tetragonal Ta5Al12In8O5 (I-4m2, tetragonal) was studied in ML-DFT-r2SCAN, where its permittivity at 633 nm (ε1) equals 5.7.
Cu4AuGe5 (P4/mmm) was studied in ML-DFT-r2SCAN, where its permittivity at 633 nm (ε1) equals -23.7.
Within ML-DFT-r2SCAN, orthorhombic Y2FeSi (Amm2, orthorhombic) is found to have a permittivity at 633 nm (ε1) of 0.8.
Within ML-DFT-r2SCAN, monoclinic BiPtO4 (P2, monoclinic) is found to have a permittivity at 633 nm (ε1) of 6.5.
Ni6Ag5Si (I4/mmm) was studied in ML-DFT-r2SCAN, where its permittivity at 633 nm (ε1) equals -8.3.
Within ML-DFT-r2SCAN, CoNiAs2 (P-3m1) is found to have a permittivity at 633 nm (ε1) of -6.2.
Mg2Au3Ga2 (C2/m) was studied in ML-DFT-r2SCAN, where its permittivity at 633 nm (ε1) equals -11.9.
orthorhombic Ni6Pd8In (Fmmm, orthorhombic) was studied in ML-DFT-r2SCAN, where its permittivity at 633 nm (ε1) equals -11.4.
trigonal CuPt4 (P312, trigonal) was studied in ML-DFT-r2SCAN, where its permittivity at 633 nm (ε1) equals -19.8.
tetragonal LaTiRh2 (P4/mmm, tetragonal) was studied in ML-DFT-r2SCAN, where its permittivity at 633 nm (ε1) equals 0.9.
Within ML-DFT-r2SCAN, tetragonal YBi2Ta9 (I4_1/amd, tetragonal) is found to have a permittivity at 633 nm (ε1) of 3.1.
Sc2CuZn (Fm-3m) was studied in ML-DFT-r2SCAN, where its permittivity at 633 nm (ε1) equals -0.1.
orthorhombic BaNp2S4 (Cmcm, orthorhombic) was studied in ML-r2SCAN+rVV10, where its permittivity at 633 nm (ε1) equals 5.5.
Within ML-DFT-r2SCAN, tetragonal ZrInBi (P4/nmm, tetragonal) is found to have a permittivity at 633 nm (ε1) of 1.4.
tetragonal Y5CPd4 (I4/mmm, tetragonal) was studied in ML-DFT-r2SCAN, where its permittivity at 633 nm (ε1) equals -3.0.
rhombohedral Ta2Mo17 (R-3m, rhombohedral) was studied in ML-DFT-r2SCAN, where its permittivity at 633 nm (ε1) equals 0.1.
Within ML-DFT-r2SCAN, tetragonal OAuInGe2 (I4mm, tetragonal) is found to have a permittivity at 633 nm (ε1) of -2.9.
Within ML-DFT-r2SCAN, cubic Hf6RhAu (Pm-3, cubic) is found to have a permittivity at 633 nm (ε1) of -8.8.
Within ML-DFT-r2SCAN, orthorhombic BaRhZn (Imma, orthorhombic) is found to have a permittivity at 633 nm (ε1) of 0.9.
Within ML-DFT-r2SCAN, monoclinic Ta4W5Th4 (C2/m, monoclinic) is found to have a permittivity at 633 nm (ε1) of -0.7.
Within ML-DFT-r2SCAN, orthorhombic Rh6In5Au (Cmmm, orthorhombic) is found to have a permittivity at 633 nm (ε1) of -0.2.
tetragonal WNi14Al (P4/mmm, tetragonal) was studied in ML-DFT-r2SCAN, where its permittivity at 633 nm (ε1) equals -11.4.
Within ML-DFT-r2SCAN, orthorhombic Mo4W3Ru (Pmmm, orthorhombic) is found to have a permittivity at 633 nm (ε1) of -1.1.
Within ML-DFT-r2SCAN, cubic La4Cr3CuSn12Rh9 (Im-3m, cubic) is found to have a permittivity at 633 nm (ε1) of 2.8.
tetragonal SmSr2Al2 (I4/mmm, tetragonal) was studied in ML-DFT-r2SCAN, where its permittivity at 633 nm (ε1) equals -3.4.
Within ML-DFT-r2SCAN, rhombohedral Th9Co12Cu5Rh (R-3, rhombohedral) is found to have a permittivity at 633 nm (ε1) of -1.7.
monoclinic Zr5W3N (C2, monoclinic) was studied in ML-DFT-r2SCAN, where its permittivity at 633 nm (ε1) equals 2.0.
Within ML-DFT-r2SCAN, tetragonal ZrCu2 (I4_1/amd, tetragonal) is found to have a permittivity at 633 nm (ε1) of -3.5.
tetragonal LaSc5Si2Pd2Au3 (I4/mmm, tetragonal) was studied in ML-DFT-r2SCAN, where its permittivity at 633 nm (ε1) equals 1.5.
Within ML-DFT-r2SCAN, rhombohedral VCo3Ir3Pt6Rh2 (R-3, rhombohedral) is found to have a permittivity at 633 nm (ε1) of -20.2.
Within ML-DFT-r2SCAN, tetragonal Ca2FeSn2Pd2 (I4mm, tetragonal) is found to have a permittivity at 633 nm (ε1) of -4.2.
Within ML-DFT-r2SCAN, tetragonal LaScIr2Zn (I-4m2, tetragonal) is found to have a permittivity at 633 nm (ε1) of 4.1.